These calculated values have been blurred a little, so none is exact

| formula | space group | case | functional | remark | result |
|---|---|---|---|---|---|
| ferroelectric orthorhombic HfO2 | - | (La_Hf + Zr_Hf) complex | approximate HSE06 hybrid DFT | - | transition level above valence band (0/-1) 0.65 eV |
| HfZrO4 | Pc | Al on Hf's site next to Ti on Hf's site, an ordered alloy | approximate HSE06 hybrid DFT | Al_Hf–Ti_Hf can rearrange into a lower defect | transition level above valence band (-1/-2) 4.07 eV |
| low quartz (SiO2) | - | (C_O + Cu_i) complex | approximate HSE06 hybrid DFT | - | transition level above valence band (0/-1) 5.14 eV |
| α-GaN | - | (Mn_Ga + Sc_Ga) complex | approximate HSE06 hybrid DFT | - | transition level above valence band (+2/+1) 0.96 eV |
| cubic Sc2O3 | Ia-3 | Zr on Sc's site next to Zr on Sc's site | approximate HSE06 hybrid DFT | - | transition level above valence band (+2/0) 5.29 eV |
| zinc blende GaP | - | point defect V_P | approximate HSE06 hybrid DFT | v_P can rearrange into a lower defect | transition level above valence band (+1/-1) 1.48 eV |
| α-Al2O3 | R-3c | (Hf_Al + Zr_Al) complex | approximate HSE06 hybrid DFT | - | transition level above valence band (+2/+1) 5.13 eV |
| m-ZrO2 | - | (V_Zr + H_i) complex | approximate HSE06 hybrid DFT | the host may rearrange around v_Zr–H_i(0) | transition level above valence band (0/-3) 1.91 eV |
| diamond cubic Si | Fd-3m | Sn on Si's site next to interstitial N | approximate HSE06 hybrid DFT | - | transition level above valence band (0/-1) 0.81 eV |
| β-Ga2O3 | C2/m | Ge on Ga's site next to Ti on Ga's site | approximate HSE06 hybrid DFT | - | transition level above valence band (+2/+1) 3.52 eV |